Rough figures, taken from calculations and perturbed at random

Zr on the Hf sublattice directly beside the W-on-Hf substitution in monoclinic HfO2 was studied in approximate HSE06, where its +1/0 level relative to the VBM equals 3.17 eV.